Rough figures, taken from calculations and perturbed at random

Within approximate HSE06, a nearest-neighbor pair of a missing oxygen atom and magnesium substituting for hafnium in polar orthorhombic HfO2 is found to have a fixed-charge binding energy (q = 0) of 1.64 eV.